Approximate values from a learned model for known or invented materials (not first-principles results)

According to ML-r2SCAN+rVV10 with HSE06 band edges, a hexagonal YSi2(10-10)/hexagonal CdS(10-10) stack (remark: this method failed a lab check) has an electron barrier of 0.41 eV.